crystal & symmetry & case & method & remark & result \\
\hline
YZn$_2$BBr$_2$O$_6$ & P2$_1$/c & - & ML-HSE06 & - & estimated band gap 3.92 eV \\
ZnCd8NiO10 & Cmm2 & at 300 K & ML-r2SCAN+U & - & κ$_L$ (isotopically pure) 5.6 W/mK \\
Ru(0001) on TaN-ended Ta2N(10−11) (ε-Fe2N structure) & - & - & ML-r2SCAN+rVV10 & this method failed a lab check & reversible work per unit area to separate the interface into two free surfaces 3.71 J/m^2 \\
non-crystalline AsS (atomic ratio As:S = 13:87) & - & - & ML-r2SCAN+D3 & a learned potential made the glass & ΔE$_f$ 0.02 eV/atom \\
I4/mmm WSi2(101) on Pnma MgB4(101), fit 2 & - & - & ML-r2SCAN+rVV10 & this method failed a lab check & work per unit area to separate the interface into two free surfaces 2.53 J/m^2 \\
BaF2 & Pnma & Na on Ba's site & ML-r2SCAN with HSE06 band edges & further charges may be stable & (0/−) defect level above the top of the valence band 2.27 eV \\
Sc$_2$FeRh$_5$ & Pbam & - & ML-r²SCAN & - & ω$_p$ 3.74 eV \\
non-crystalline AlSiSe (atomic ratio Al:Si:Se = 35:35:30) & - & - & ML-r2SCAN+rVV10 & a learned potential made the glass & density 3.47 g/cm3 \\
β-Al$_{1.25}$In$_{0.25}$Ga$_{0.5}$O$_3$/β-In$_{0.5}$Al$_{1.5}$O$_3$ heterojunction, strained to β-Al$_{0.25}$Ga$_{1.75}$O$_3$ (010) & - & - & an ML model of a dielectric-dependent hybrid + SOC & this method failed a lab check & conduction-band offset (β-Al$_{1.5}$In$_{0.5}$O$_3$ minus β-Al$_{1.25}$In$_{0.25}$Ga$_{0.5}$O$_3$) 0.04 eV \\
ZrW$_2$O$_8$ & C2/c & temperature: 300 & ML-r2SCAN+rVV10 & - & κ$_L$ (avg., isotopically pure, 300 K, r2SCAN-BTE) 3.7 W/mK \\
Sc7Fe2Te2 & Imm2 & - & ML-r²SCAN & - & estimated band gap 0.00 eV \\
LaAlO$_3$(0001) (R$\bar{3}$c)/BaGeO$_3$(001) (P2$_1$2$_1$2$_1$) stack & - & - & ML-r2SCAN+rVV10 & this method failed a lab check & work per unit area to separate the interface into two free surfaces 0.99 J/m^2 \\